# Values estimated by a neural network for possibly hypothetical materials (not simulated directly)

[ML-B3LYP] Ge2ReO6 in P-31m, no. 162: total (electronic + ionic) dielectric constant = 13.6
[an ML model of a dielectric-dependent hybrid+SOC] β-Al1.25In0.25Ga0.5O3/β-(Al0.625Ga0.375)2O3 heterojunction, (010) orientation, at the in-plane lattice constant of β-Al1.25Ga0.75O3 (remark: this method failed a lab check): conduction-band edge of β-Al1.25Ga0.75O3 above that of β-Al1.25In0.25Ga0.5O3 = 0.67 eV